# Predictions of a model fitted to DFT for known or invented materials

We ran ML-r2SCAN+rVV10 with HSE06 band edges on the LaOF(001)/PbTe3(001) (P-42_1m) heterojunction and found that its VBM of LaOF relative to PbTe3 is -2.00 eV.
When Cmcm La3TaO7(100) on Pbam PbZrO3(100) is calculated with ML-r2SCAN+rVV10 with HSE06 band edges, the VBM of La3TaO7 relative to PbZrO3 is -0.59 eV.
We ran ML-r2SCAN+rVV10 with HSE06 band edges on the hexagonal MoS2(0001)/LiC(011) heterojunction and found that its VBM of MoS2 relative to LiC is 0.74 eV.
When the BaO(100)/Ba3P4(010) heterojunction is calculated with ML-r2SCAN+rVV10 with HSE06 band edges, the VBM of BaO relative to Ba3P4 is -1.49 eV.
We ran ML-r2SCAN+rVV10 with HSE06 band edges on the PbO(100)/KPrO2(0001) heterojunction (remark: 4f levels left out) and found that its VBM of PbO relative to KPrO2 is -1.88 eV.
We ran ML-r2SCAN+rVV10 with HSE06 band edges on the BaMg2Bi2(0001)/Cu2O(110) heterojunction and found that its VBM of BaMg2Bi2 relative to Cu2O is 1.42 eV.
When the RbO(001)/Li2Se(111) heterojunction is calculated with ML-r2SCAN+rVV10 with HSE06 band edges, the VBM of RbO relative to Li2Se is 2.53 eV.
We ran ML-r2SCAN+rVV10 with HSE06 band edges on the K2Se(110)/InVO4(011) heterojunction and found that its VBM of K2Se relative to InVO4 is 2.35 eV.
We ran ML-r2SCAN+rVV10 with HSE06 band edges on the MgCl2(0001)/InP(100) heterojunction and found that its VBM of MgCl2 relative to InP is -4.24 eV.
We ran ML-r2SCAN+rVV10 with HSE06 band edges on the K2O(111)/CuInSe2(110) heterojunction and found that its VBM of K2O relative to CuInSe2 is 0.30 eV.
When the tetragonal ZrO2(100)/MoSe2(0001) heterojunction is calculated with ML-r2SCAN+rVV10 with HSE06 band edges, the VBM of ZrO2 relative to MoSe2 is -1.57 eV.
When the As2Se3(010)/BaMg2As2(0001) heterojunction is calculated with ML-r2SCAN+rVV10 with HSE06 band edges, the VBM of As2Se3 relative to BaMg2As2 is -1.02 eV.